{"compound": "Dy2Ca2GeO7", "space_group": "P-421m", "method": "ML-r2SCAN meta-GGA", "largest longitudinal e [C/m²]": 0.42}
{"compound": "tetragonal GaAlCa₂O₅", "space_group": "I4̄, no. 82", "method": "ML-r2SCAN meta-GGA", "largest longitudinal e [C/m²]": 1.04}
{"compound": "triclinic RbF₅", "space_group": "P1, no. 1", "method": "ML-r2SCAN and HSE06", "largest longitudinal e [C/m²]": 0.20}
{"compound": "monoclinic In₂Zn₂S₅", "space_group": "P2₁, no. 4", "method": "ML-r2SCAN meta-GGA", "largest longitudinal e [C/m²]": 0.32}
{"compound": "monoclinic CdAg₂GeS₂Se₂", "space_group": "C2, no. 5", "method": "ML-r2SCAN+rVV10 and r2SCAN", "largest longitudinal e [C/m²]": 0.34}
{"compound": "monoclinic MoFeLaNaO₆", "space_group": "Pc, no. 7", "method": "ML-r2SCAN+U and HSE06", "largest longitudinal e [C/m²]": 0.65}
{"compound": "Cr3K7O13Cl", "space_group": "Pnc2", "method": "ML-r2SCAN+U and HSE06", "largest longitudinal e [C/m²]": 0.22}
{"compound": "monoclinic DyLaO₃", "space_group": "C2, no. 5", "method": "ML-r2SCAN meta-GGA", "largest longitudinal e [C/m²]": 0.15}